cubic Ca2Sc6V4CrO18 (Fm-3m, no. 225), at 300 K by ML-r2SCAN+U -> k_L (no isotope scattering) 5.4 W m⁻¹ K⁻¹